None of the values below was calculated or measured; each is a machine-learned estimate of what the named method would yield. Some random noise has been added.

The entry for Cu at an interstitial site complexed with Ni at an interstitial site in Ge records the ML-estimated DFT-HSE06 pairing energy (neutral defects, positive if bound) as 0.5 eV.
The ML-estimated DFT-HSE06 number for the sequential binding energy (energy with which the preformed neutral cluster holds one further neutral interstitial) of diamond cubic Si containing interstitial gold attached to the Sn3V cluster is about 3.3 eV.
Modelling substitutional ruthenium paired with substitutional vanadium in α-germanium with ML-estimated DFT-HSE06, one finds that the pair binding energy (neutral defects, isolated defects minus complex) is 2.0 eV.
With the ML-estimated DFT-HSE06 functional, the association energy (> 0 is attractive) for neutral pair from neutral constituents for the (Ag_Si + Sr_Si) complex in diamond cubic Si (No. 227) works out to 1.8 eV.
For the complex formed by substitutional Ba and Co at an interstitial site in germanium, the E_bind (neutral defects, energy released on pairing) at the ML-estimated DFT-HSE06 level of theory is 1.90 eV.
Q: What is the ML-estimated DFT-HSE06 trapping energy (energy released when the neutral cluster binds one more neutral interstitial) for Ge containing one palladium atom in an interstitial position attached to the C4V complex? A: 1.98 eV.
Method: ML-estimated DFT-HSE06; property: pairing energy (neutral defects, positive if bound); structure: interstitial Mo next to interstitial Zn in diamond cubic Si (Fd-3m); value: 1.1 eV.
Modelling the vacancy-centred ZnBe3V cluster in diamond cubic Si (Fd-3m) (remark: all defects neutral) with ML-estimated DFT-HSE06, one finds that the total vacancy-dopant binding energy is 6.7 eV.
For a system consisting of a vacancy with one S on neighbouring lattice sites in diamond cubic silicon with the scandium interstitial attached (remark: all defects neutral), the ML-estimated DFT-HSE06 stepwise interstitial binding energy is about 3.4 eV.
For a system consisting of a Zn–Te defect pair (ZnSi–TeSi) in diamond cubic Si, the ML-estimated DFT-HSE06 association energy (energy released on pairing) for neutral pair from neutral constituents is 2.5 eV.
Next is a vacancy of Ge next to Mo on Ge's site in diamond-cubic Ge (Fd-3m), where ML-estimated DFT-HSE06 puts the binding energy (positive if they attract) (between neutral defects) at 1.8 eV.
In the ML-estimated DFT-HSE06 description of an arsenic–platinum defect pair (As_Ge–Pt_Ge) in α-Ge, the binding energy Eb for neutral defects (positive = bound) is 1.2 eV.
Estimated binding energy E_b (neutral pair from neutral constituents, positive means attraction) for La on Ge's site next to interstitial Mn in zinc-blende SiGe (F-43m, an ordered alloy) (ML-estimated DFT-HSE06): 2.3 eV.
The predicted association energy (neutral pair from neutral constituents, positive = bound) for B on Si's site next to C on Ge's site in zinc-blende SiGe (F-43m, an ordered alloy), using ML-estimated DFT-HSE06, is -0.6 eV.
Estimated complex binding energy (neutral pair from neutral constituents, positive if bound) for a pair made of O at a substitutional site and interstitial Co in diamond-cubic Ge (Fd-3m) (ML-estimated DFT-HSE06): 1.9 eV.
System: a dopant-vacancy complex of composition Mg3SbV in diamond cubic Si; functional: ML-estimated DFT-HSE06; total binding energy (energy released on assembling the neutral cluster from isolated neutral defects): about 6.7 eV.
